Estimates, from a fitted model

# ML-estimated band gap [eV]; ML-estimated enthalpy of formation [eV/atom]
Ir3S12Sr4Y = 1.1, -1.43
YbCrSe2O = 0.68, -1.88
BaZnSeF = 2.8, -2.40
Cr4N2O9 = 2.0, -1.64
Cd0.98In0.02S = 2.5, -0.77
Na0.1Ag0.9AlSe2 = 2.6, -0.77
Ge0.1Pb0.9Se0.93S0.07 = 0.28, -0.47
Sb0.17Bi0.83SI = 1.6, -0.39
ZnSc1.2Y0.8S4 = 2.3, -1.91
O7GeSe5I = 3.2, -0.81
LaRhS3 = 0.9, -1.49
In3Te2Se = 0.53, -0.45
NaSn3P3 = 1.4, -0.27
Cs0.25K0.75I = 5.7, -1.71
Cs4Ge3I9Cl = 1.9, -1.07
MnAgS4 = 1.7, -0.43
Lu0.7Sc0.3N = 1.4, -2.05
Eu2HfSe4 = 1.2, -1.98
Rb2HgSe2(H2O)2 = 2.3, -0.90
SmS0.9Se0.1I = 2.8, -2.04
ordered Sn0.5Ge0.5S2 = 3.1, -0.46
Mg0.51Sr0.49Se = 3.6, -1.90
Tb5As2Cl3O9 = 4.1, -3.02
EuP2DyS8 = 2.1, -1.18
Pb3ZnNb2O9 = 3.2, -2.10
EuCa2Sb2 (P-3m1) = 1.0, -1.25
Ga2FeTe4 (C2/m) = 0.9, -0.39
Cs0.05K0.95I = 6.0, -1.70
La8As2Se15 = 1.4, -1.85
Pb4SeCl6 = 2.9, -1.09
Cd0.99Mg0.01Te = 1.5, -0.51
CsZn0.2Cd3.8As3 = 0.62, -0.31